Approximate values from a learned model for possibly hypothetical materials:

Crystal	Symmetry	Method	Result
Ag2ZnIn intermetallic	P4/mmm	ML-r²SCAN	highest plasma frequency 8.10 eV
CaPtSi3	Im-3m	ML-r²SCAN	interband ε2 (1.25 eV) 27.2
CuH19C9IN7	C2221	ML-r²SCAN	hole density of states mass 12.8 m_e
Y4Al2S (yttrium aluminum sulfide)	C2/m	ML-r²SCAN	elastic constant (C44) 46.3 GPa